ML estimates for real and hypothetical materials

LiMgAgC2O6 (No. 12) | ML-r²SCAN | electron effective mass: 0.86 m_0
BaLa4Si3O13 (No. 173) | ML-r²SCAN, without spin-orbit coupling, over all directions | electron effective mass: 7.3 m_0